Estimates, from a fitted model

For each compound: ML-estimated Young modulus [gigapascals]; ML-estimated Debye temperature θ_D [K]; ML-estimated formation enthalpy per atom [eV/atom]; ML-estimated volume per atom [Å³]
Li3FeF6 (space group P21/c): 82 499 -2.95 10.18
ScAl1.8Ga1.2: 141 444 -0.53 17.18
PdZr6SiC4: 259 491 -1.00 14.84
Cd0.8Mg0.2 (space group P63/mmc): 44.7 189 -0.03 21.5
Ni0.98Pt0.02: 219 454 -0.02 11.03
Zr0.8Ce0.2: 71 207 -0.05 25.4
Ag9Al4: 106 282 -0.09 16.43
ZnSeH8S4: 16.4 217 -0.32 15.54
Ba0.49Cr0.51: 20.9 134 0.18 35.0
SeBaV: 66 219 -1.29 26.3
CoTi3C2: 267 600 -0.74 11.64
RuBe: 329 596 -0.26 10.66
Ni0.8Mo0.2C0.97: 287 574 0.06 9.04
Ni2ZrZnSb2: 128 310 -0.60 18.34
Gd0.11Ce0.89Ni3: 126 280 -0.37 14.69
Pr2(CrO4)3: 62 323 -2.42 14.78